Using NaIn0.91Fe0.09O2? Its ML-estimated band gap is 2.73 eV.

The room-temperature ML-estimated band gap of KEuSeO comes to 1.41 eV.

Ge0.62TePb0.38 is characterized by an ML-estimated band-gap energy of 0.61 electron volts.

K0.8Cs0.2CeS2 [R-3m] is known to have a room-temperature ML-estimated band gap of 2.39 electron volts.

As discussed, the ML-estimated band gap energy of hexagonal Er0.96Eu0.04H3O3 (P63/m) is 6.28 eV.

Ag2Ga2SiSe6 -> ML-estimated fundamental gap: 2.32 eV

Quick answer: Si2PbTe3 has a room-temperature ML-estimated bandgap of 0.83 electronvolts.

Na0.892Ga5.453Al0.05Se7.605 datasheet
ML-estimated energy gap (typ.): 2.45 electron volts

The ML-estimated bandgap exhibited by Sm2B2MoO9 is 3.59 electron volts.

A: Tl6TeI4 has an ML-estimated band gap of 1.88 eV.

Hi all, just a reminder that the ML-estimated fundamental gap of Ga0.1Al0.9Sb is 1.6 eV.

Y4Pd(SeO)4 -> ML-estimated band gap: 0.89 eV